Rough figures, taken from calculations and perturbed at random

| formula | system | theory | binding energy (positive if they attract) (Lu_Hf(-1) + W_Hf(-1) → Lu_Hf–W_Hf(-2)) [eV] |
|---|---|---|---|
| monoclinic HfO2 | Lu_Hf–W_Hf complex | approximate HSE06 | -0.38 |